Estimates, from a fitted model

Columns: ML-estimated θ_D [K]; ML-estimated linear coefficient of thermal expansion [10⁻⁶/K]; ML-estimated enthalpy of formation from the elements [eV/at.]; ML-estimated highest optical phonon frequency [meV]; ML-estimated elastic modulus [GPa]
CaRhB3 584 9 -0.54 117 248
V0.6Ta0.4 283 7.3 -0.09 40.2 130
Fe1.07S0.6Te0.4 241 15 -0.39 46.2 64
TiPt2Bi2 171 12 -0.50 28.8 84
Zn8CoCuSe8S2 272 9 -0.77 38.7 72
Os2As (space group P4/nmm, tetragonal) 331 7.1 0.06 34.3 267
Be13Cd 940 11 0.01 102 252
Ba2Sb2Ni(SeO)2 200 16 -1.6 62.8 63
RbGaO2 342 14 -2.1 91.7 85
ZrPtTi5 (space group Cmcm) 325 10 -0.37 37.7 142
Ca5ZnCrAsN4 421 13 -1.0 88.5 120
Sc7IrGeO8 542 9 -3.2 78.1 215
La2AlCo9 285 11 -0.16 38.7 107
Co0.5775Mg0.1925Hf0.272Mn0.958 377 13 -0.19 40.6 177
NbAlY 326 10 -0.33 38.7 119
Ta0.1Ti0.9 299 9 -0.01 32.4 100